Values estimated by a neural network (not first-principles results)

| Crystal | Theory | Remark | Separation work [J/m^2] |
|---|---|---|---|
| film of tetragonal copper indium diselenide (110) on cubic lithium fluoride (100) | ML-r2SCAN+rVV10 | this method failed a lab check | 0.20 |
| film of cubic dititanium carbide (100) on monoclinic lead sesquioxide (10-1) | ML-r2SCAN+rVV10 | this method failed a lab check | 4.64 |
| film of cubic cadmium telluride (100) on tetragonal cesium azide (110) | ML-r2SCAN+rVV10 | this method failed a lab check | 0.25 |
| Pnma Pt2Ge3(100) on P-1 RuTiO4(110) [baddeleyite (110)] | ML-r2SCAN+rVV10 | this method failed a lab check | 1.59 |
| film of cubic ruthenium aluminide (100) on tetragonal Ba₄As₂O (001) | ML-r2SCAN+rVV10 | this method failed a lab check | 2.08 |
| film of tetragonal bismuth oxychloride (001) on orthorhombic tantalum monoboride (010), lattice match 2 | ML-r2SCAN+rVV10 | this method failed a lab check | 1.30 |
| film of orthorhombic barium metaplumbate (110) on trigonal SrMg₂N₂ (0001) | ML-r2SCAN+rVV10 | this method failed a lab check | 2.03 |
| Pm-3m CsCl(110) on Im-3m Mo(100) | ML-r2SCAN+rVV10 | this method failed a lab check | 0.71 |
| film of hexagonal beryllium oxide (11-20) on cubic LaPd₃ (110) | ML-r2SCAN+rVV10 | this method failed a lab check | 1.18 |
| film of cubic aluminum (111) on orthorhombic tungsten diphosphide (111), lattice match 4 | ML-r2SCAN+rVV10 | this method failed a lab check | 2.15 |
| film of tetragonal zirconia (001) on monoclinic Ni₃Sn₄ (20-1), lattice match 2 | ML-r2SCAN+rVV10 | this method failed a lab check | 0.90 |
| film of cubic ErMg (110) on cubic aluminum phosphide (110) | ML-r2SCAN+rVV10 | this method failed a lab check | 2.31 |